- P4/nmm LaOBr(001) on P41212 TeO2(100): ML-r2SCAN+rVV10 (remark: this method failed a lab check) interface separation energy 0.18 J m⁻²
- AlCSbO6 (100) surface (P42nm), from the bulk band edges: ML-DFT-r2SCAN E_vac − E_VBM 8.76 eV
- Y2AgZn3Ge4 (P-4m2): ML-DFT-r2SCAN bulk modulus B 87 GPa
- IrSbP (100) surface (P213): ML-DFT-r2SCAN E_vac − E_VBM 4.99 eV
- Cu2CdSiTe2Se2 (Fmm2), O incorporated on the Se sublattice (OSe): ML-DFT-HSE06 (remark: further charges may be stable) (-1/0) CTL above the VBM 1.21 eV
- strontium silicon aluminum oxynitride glass (Sr0.42Si0.37Al0.21O1.055N0.28): ML-DFT-r2SCAN (remark: a learned potential made the glass) per-atom formation energy -2.74 eV atom⁻¹
- Im-3m Ta(111) on Fm-3m Be2C(111): ML-r2SCAN+rVV10 (remark: this method failed a lab check) interface separation energy 2.40 J m⁻²
- ScTiOs2 (P4/mmm): ML-DFT-r2SCAN ΔH_f -0.58 eV atom⁻¹